Values estimated by a neural network (not first-principles results):

| Crystal | Space group | Theory | Shear modulus [GPa] |
|---|---|---|---|
| HfNi6Ga6 | Immm | ML-r²SCAN | 82 |
| Mo2 Sb1 | P4/nmm, #129 | ML-r²SCAN | 39.0 |